Estimated by a model fitted to DFT

ML-r2SCAN+rVV10 gives a cubic TiC(100)/rhombohedral RbLaS2(10-14) junction (remark: this method failed a lab check: work of separation) a work of separation of 0.58 J/m².
ML-r2SCAN+rVV10 gives P63mc InN(11-20) on Pm-3m KMgF3(110) a work of separation of 0.87 J/m².
ML-r2SCAN+rVV10 predicts that R-3 Mo3Te4(10-11) on Pbcm TlF(100) (remark: this method failed a lab check: work of separation) has a work of separation of 0.36 J/m².
ML-r2SCAN+rVV10 predicts that an orthorhombic SrSn(001)/orthorhombic AlGaN2(010) [wurtzite (10-10)] junction (remark: this method failed a lab check: work of separation) has a work of separation of 1.33 J/m².
ML-r2SCAN+rVV10 gives a tetragonal La2O2Te(101)/orthorhombic La4O4Se3(100) junction a work of separation of 0.93 J/m².
ML-r2SCAN+rVV10 gives Pm-3m CoGa(110) on C2/m CuAl(10-1) a work of separation of 3 J/m².
ML-r2SCAN+rVV10 gives a hexagonal Y5Ge3(10-10)/cubic RuAl(100) junction a work of separation of 4.34 J/m².
ML-r2SCAN+rVV10 predicts that P63/mmc V2AlC(0001) on P63/mmc BaAgSb(10-10) (remark: this method failed a lab check: work of separation) has a work of separation of 1.75 J/m².
ML-r2SCAN+rVV10 gives an orthorhombic Ni2Si(100)/hexagonal Nb4AlC3(0001) junction a work of separation of 4.43 J/m².
ML-r2SCAN+rVV10 predicts that Pm-3m CoAl(110) on Pmmn RuB2(001) has a work of separation of 3.38 J/m².
ML-r2SCAN+rVV10 predicts that a C49 ZrSi2(021)/delafossite PtCoO2(0001) junction has a work of separation of 5.87 J/m².
ML-r2SCAN+rVV10 predicts that an orthorhombic Ni2Si(001)/monoclinic ZrTe3(001) junction has a work of separation of 1.32 J/m².
ML-r2SCAN+rVV10 predicts that a hexagonal AuSn(0001)/trigonal Ge2Sb2Te5(0001) junction (remark: this method failed a lab check: work of separation) has a work of separation of 0.95 J/m².
ML-r2SCAN+rVV10 gives a body-centered cubic V(110)/B2 NdCd(111) junction a work of separation of 2.94 J/m².
ML-r2SCAN+rVV10 predicts that a body-centered cubic Na(110)/monoclinic TaON(11-1) junction (remark: this method failed a lab check: work of separation) has a work of separation of 1 J/m².
ML-r2SCAN+rVV10 predicts that P6222 TaGe2(0001) on Pmmn TaNi3(100) has a work of separation of 4.19 J/m².
ML-r2SCAN+rVV10 gives a β-MoTe2(001)/4H SiC(0001)A junction (remark: this method failed a lab check: work of separation) a work of separation of 0.9 J/m².
ML-r2SCAN+rVV10 gives a face-centered cubic Au(100)/orthorhombic ZrSi(010) junction a work of separation of 2.86 J/m².
ML-r2SCAN+rVV10 predicts that a hexagonal WN(10-10)/cubic Ca(100) junction has a work of separation of 2.16 J/m².
ML-r2SCAN+rVV10 predicts that a hexagonal Co(0001)/cubic GaP(111)A junction (remark: this method failed a lab check: work of separation) has a work of separation of 2.7 J/m².
ML-r2SCAN+rVV10 predicts that a cubic NiAl(110)/tetragonal NbPd3(101) junction has a work of separation of 3.87 J/m².
ML-r2SCAN+rVV10 gives a pyrochlore Gd2Ti2O7(110)/cubic MgTe2(110) junction a work of separation of 0.63 J/m².
ML-r2SCAN+rVV10 predicts that a hexagonal Nb5N6(10-10)/tetragonal Ta5Si3(110) junction has a work of separation of 4.39 J/m².
ML-r2SCAN+rVV10 gives a cubic HfC(100)/cubic TaC(100) junction a work of separation of 4.28 J/m².